Properties predicted by machine learning (not calculations).

When amorphous La83Ti17 oxide is calculated with ML-r2SCAN+rVV10 (remark: a learned potential made the glass), the mean bond length is 2.395 Å.